Surrogate-model predictions

formula & symmetry & case & functional & result \\
\hline
zinc-blende Si0.5Ge0.5 & F-43m, no. 216 & Si-site Li neighboring Si-site Au, ordered alloy & ML-DFT-HSE06 & E_bind (positive means attraction) for Au_Si[−] + Li_Si[−] ⇌ (Au_Si–Li_Si)[2−] 0.32 eV \\
hexagonal La2O3 & - & Be interstitial defect neighboring O-site S & surrogate DFT-HSE06 & E_bind (positive means attraction) for S_O[4+] + Be_i[2+] ⇌ (S_O–Be_i)[6+] -0.85 eV \\
h-BN & - & N-site Si neighboring B-site Na & ML-predicted DFT-HSE06 & E_bind (positive means attraction) for Na_B[0] + Si_N[+] ⇌ (Na_B–Si_N)[+] 4.83 eV \\
4H-SiC & - & Li interstitial defect neighboring Si-site Bi & ML-predicted DFT-HSE06 & E_bind (positive means attraction) for neutral defects 1.88 eV \\